Estimated by a model fitted to DFT

According to ML-predicted r2SCAN+rVV10, PtGeSe(100) on an AlInAs$_{2}$(001) [zincblende (100)] substrate has a work per unit area to separate the interface into two free surfaces of 1.14 J/m2.